Formula, Symmetry, System, Method, Ionisation energy [eV]
Y2MgS4, Cmc21, "(010) slab, from the bulk band edges", ML-HSE, 6.78